The (11-20) surface of Mg3Ir2CuIn3 in P-62m was studied in ML-RPBE, where its RPBE adsorption energy of Cl equals -1.51 eV.
Within ML-RPBE, Ru₂LaGeC (130) in Cmcm, No. 63 is found to have a RPBE adsorption energy of H of -0.78 eV.
The Ce–Ti exchange defect in Ti₃CeO₈ in P1, No. 1 (charge: 0) was studied in ML-r2SCAN, where its formation energy of a close antisite pair equals 0.63 eV.
Nb₇Ga₈PO₃₂ in Cm, No. 8 was studied in ML-r²SCAN and HSE06, where its static relative permittivity equals 14.9.
CsSr₃ErPRhO₉ in P1̄, No. 2 was studied in ML-HSE06 (remark: 4f levels left out), where its estimated band gap equals 3.37 eV.
Within ML-r²SCAN+rVV10, a neutral missing Sb atom (VSb) in Al₂Ca₅Sb₆ in Pbam, No. 55 (Sb-rich) is found to have an E_f of 1.64 eV.
Within ML-r²SCAN+rVV10, Hf₆H₈FeN₄O₃ in P1̄, No. 2 is found to have a formation energy of -1.55 eV/atom.
Within ML-r2SCAN, Y3NiHoS7 in P63 (remark: without LO-TO splitting) is found to have an ω_max(Γ) of 361 1/cm.